compound  method  estimated first layer's gap [eV]
In0.875Ga0.125As0.25P0.75/AlxGa1−xSb (x = 0.125) heterojunction, coherently strained to (001)-oriented InP  ML-HSE06 + spin-orbit coupling  1.1
AlP/AlxGa1−xAs (x = 0.25) heterojunction, coherently strained to (110)-oriented GaAs  ML-HSE06 + spin-orbit coupling  2.0
In0.4375Ga0.5625As0.5625P0.4375/Al0.5Ga0.5As0.6875P0.3125 heterojunction, coherently strained to (001)-oriented AlAs  ML-HSE06 + spin-orbit coupling  1.3
GaAs0.875P0.125/GaAs0.5625P0.4375 on AlAs0.375P0.625(001)  ML-HSE06 + spin-orbit coupling  1.6